Compound & Symmetry & Method & Estimated band gap [eV] \\
\hline
V₇La₈Ba₁₆AsO₄₈ & P1̄, No. 2 & ML-hybrid DFT (HSE06) & 4.33 \\
NpCaLi₂Cl₈ & C2, No. 5 & ML-hybrid DFT (HSE06) & 3.39 \\
Sr3Pd2O6 & C2/c & ML-hybrid DFT (HSE06) & 3.19 \\
GaAu₃Pd₁₂ & Pc, No. 7 & ML-hybrid DFT (HSE06) & 0.00 \\
Al3Zn2SnGe7P7 & I-4 & ML-evGW0 & 1.18 \\
KF·2H₂O & Pmc2₁, No. 26 & ML-hybrid DFT (HSE06) & 7.28 \\
InRu₅Ta₄ & P4/mmm, No. 123 & ML-hybrid DFT (HSE06) & 0.00 \\
Ta₅Y₃Yb₃Se₁₇ & Cmcm, No. 63 & ML-hybrid DFT (HSE06) & 0.06 \\
Ni₂GeSSe₂ & Cmc2₁, No. 36 & ML-HSEsol & 0.67 \\
Be4S5 & C2/c & ML-hybrid DFT (HSE06) & 3.16 \\
RbTl(SeO4)2 & R32 & ML-hybrid DFT (HSE06) & 3.54 \\
YSi31Se64 & C2 & ML-hybrid DFT (HSE06) & 0.04 \\
TaAsS & R3̄m, No. 166 & ML-hybrid DFT (HSE06) & 0.00 \\
CuN₂PF₆ & P1̄, No. 2 & ML-hybrid DFT (HSE06) & 4.74 \\
Bi₂ClF₅ & Immm, No. 71 & ML-DD-r²SCANH & 5.70 \\
Hf₂La₆S₂O₁₁ & Pmmm, No. 47 & ML-hybrid DFT (HSE06) & 3.41 \\
Bi₂InSb₃ & P4₂/mnm, No. 136 & ML-hybrid DFT (HSE06) & 0.00 \\
Mo₃Si₂Se₂ & C2/m, No. 12 & ML-hybrid DFT (HSE06) & 0.00 \\
GaCuCoNb & F4̄3m, No. 216 & ML-hybrid DFT (HSE06) & 0.04 \\
Cd₂Mg₃GeS₆ & I2₁3, No. 199 & ML-HSE06+D3 & 2.32 \\
Au₁₄Sn₂AgY₇Se₂₄ & I4̄m2, No. 119 & ML-hybrid DFT (HSE06) & 0.25 \\
ScGdSrO₄ & I4mm, No. 107 & ML-hybrid DFT (HSE06) & 4.93 \\
TaBiCa₂O₆ & Cc, No. 9 & ML-hybrid DFT (HSE06) & 4.29 \\
Ge3O2S & P3m1 & ML-hybrid DFT (HSE06) & 1.85 \\